## CaMgBe4N4 (space group P-3m1)
ML-r²SCAN results
estimated E_g: 3.20 eV

## SrCaAlTaO6 (space group R3)
ML-r²SCAN results
estimated E_g: 4.55 eV

## N2Al (space group I4/mmm)
ML-r²SCAN results
estimated E_g: 0.00 eV

## V6Zn8Ag3Ge14 (space group I4mm)
ML-r²SCAN results
estimated E_g: 0.00 eV